Compound	Space group	Method	Shear modulus G [GPa]
CdCuSi3Sb5	P1, #1	ML-r2SCAN+rVV10	31.1